Surrogate-model predictions

Calculations on P on Ga's site next to Re on Ga's site in zinc-blende GaSb (space group F-43m) with ML-DFT-HSE06 yield a binding energy of the complex for E_F at midgap (> 0 is attractive) of 0.24 eV. Calculations on the Y-H pair (Y_Sc–H_i) in cubic scandium oxide (space group No. 206) with estimated DFT-HSE06 yield a binding energy of the complex for neutral pair from neutral constituents (> 0 is attractive) of 0.04 eV. Calculations on Mg on Zr's site next to Re on Zr's site in monoclinic ZrO2 (space group P21/c) with ML-predicted DFT-HSE06 yield a binding energy of the complex for Mg_Zr[2-] + Re_Zr[-] → (Mg_Zr–Re_Zr)[3-] (> 0 is attractive) of -0.19 eV. With ML-estimated DFT-HSE06, we obtain for the C-Ti pair (C_Ga–Ti_Ga) in β-gallium oxide (space group No. 12) a binding energy of the complex for C_Ga[+] + Ti_Ga[0] → (C_Ga–Ti_Ga)[+] (> 0 is attractive) of 0.31 eV. Calculations on Be on In's site next to interstitial Mn in bixbyite In2O3 (space group Ia-3) with ML-DFT-HSE06 yield a binding energy of the complex for Be_In[-] + Mn_i[3+] → (Be_In–Mn_i)[2+] (> 0 is attractive) of 2.71 eV. With ML-predicted DFT-HSE06, we obtain for the Fe-Re pair (Fe_Hf–Re_Hf) in orthorhombic hafnium oxide (HfO2) (space group No. 29) a binding energy of the complex for neutral pair from neutral constituents (> 0 is attractive) of 2.84 eV. Calculations on the Cd-Sn pair (Cd_Al–Sn_Al) in alpha-alumina (space group No. 167) with ML-DFT-HSE06 yield a binding energy of the complex for Cd_Al[-] + Sn_Al[+] → (Cd_Al–Sn_Al)[0] (> 0 is attractive) of 0.59 eV. With surrogate DFT-HSE06, we obtain for As on N's site next to interstitial Cu in wurtzite GaN (space group P63mc) a binding energy of the complex for E_F at midgap (> 0 is attractive) of 0.33 eV. With ML-estimated DFT-HSE06, we obtain for the Ag-C pair (Ag_Sn–C_O) in rutile tin dioxide a binding energy of the complex for E_F at midgap (> 0 is attractive) of 5.67 eV. With surrogate DFT-HSE06, we obtain for the Lu-Ti pair (Lu_Si–Ti_Si) in β-silicon nitride a binding energy of the complex for Lu_Si[-] + Ti_Si[2-] → (Lu_Si–Ti_Si)[3-] (> 0 is attractive) of -0.85 eV. Calculations on the vacancy-F pair (Vac_O–F_i) in low quartz (silica) with ML-DFT-HSE06 yield a binding energy of the complex for Vac_O[0] + F_i[-] → (Vac_O–F_i)[-] (> 0 is attractive) of 0.49 eV. With surrogate DFT-HSE06, we obtain for the B-Na pair (B_C–Na_i) in 3C-silicon carbide a binding energy of the complex for B_C[-] + Na_i[+] → (B_C–Na_i)[0] (> 0 is attractive) of 0.9 eV. Calculations on the Ba-F pair (Ba_Mg–F_i) in periclase (magnesium oxide) with surrogate DFT-HSE06 yield a binding energy of the complex for neutral pair from neutral constituents (> 0 is attractive) of 0.78 eV. With surrogate DFT-HSE06, we obtain for the Ag-Al pair (Ag_Ge–Al_Ge) in rutile germanium dioxide a binding energy of the complex for Ag_Ge[3-] + Al_Ge[-] → (Ag_Ge–Al_Ge)[4-] (> 0 is attractive) of -1.06 eV. Calculations on the C-S pair (C_Ga–S_As) in zinc-blende gallium arsenide with ML-predicted DFT-HSE06 yield a binding energy of the complex for C_Ga[-] + S_As[+] → (C_Ga–S_As)[0] (> 0 is attractive) of 1.11 eV. Calculations on the C-Mn pair (C_N–Mn_i) in wurtzite aluminum nitride with estimated DFT-HSE06 yield a binding energy of the complex for C_N[0] + Mn_i[2+] → (C_N–Mn_i)[2+] (> 0 is attractive) of 2.3 eV. Calculations on the Ba-F pair (Ba_In–F_As) in CuAu-I ordered InGaAs2 (space group No. 115) (ordered alloy phase) with ML-predicted DFT-HSE06 yield a binding energy of the complex for Ba_In[-] + F_As[2+] → (Ba_In–F_As)[+] (> 0 is attractive) of 1.73 eV. Calculations on the Co-O pair (Co_i–O_i) in monoclinic HZO (HfZrO4) (space group No. 7) (ordered alloy phase) with ML-estimated DFT-HSE06 yield a binding energy of the complex for neutral pair from neutral constituents (> 0 is attractive) of 3.41 eV. Calculations on the Cl-Mo pair (Cl_O–Mo_Si) in sinoite (disilicon dinitride oxide) with surrogate DFT-HSE06 yield a binding energy of the complex for E_F at the VBM (> 0 is attractive) of -1.04 eV. With ML-DFT-HSE06, we obtain for the Fe-Ga pair (Fe_Zn–Ga_Zn) in cubic zinc sulfide a binding energy of the complex for Fe_Zn[0] + Ga_Zn[0] → (Fe_Zn–Ga_Zn)[0] (> 0 is attractive) of 0.39 eV. Calculations on the Al-C pair (Al_Ti–C_O) in rutile (titanium dioxide) with ML-DFT-HSE06 yield a binding energy of the complex for Fermi level at the host's own trapped hole's level (> 0 is attractive) of 0.78 eV. With ML-predicted DFT-HSE06, we obtain for the C-vacancy pair (C_Sr–Vac_Sr) in antiferrodistortive strontium titanate a binding energy of the complex for E_F at the CBM (> 0 is attractive) of 0.01 eV. With ML-estimated DFT-HSE06, we obtain for the Bi-Fe pair (Bi_Ge–Fe_i) in α-germanium a binding energy of the complex for E_F at the CBM (> 0 is attractive) of 0.05 eV. Calculations on the In-W pair (In_Zn–W_Zn) in cubic zinc selenide with ML-DFT-HSE06 yield a binding energy of the complex for In_Zn[+] + W_Zn[+] → (In_Zn–W_Zn)[2+] (> 0 is attractive) of -0.21 eV.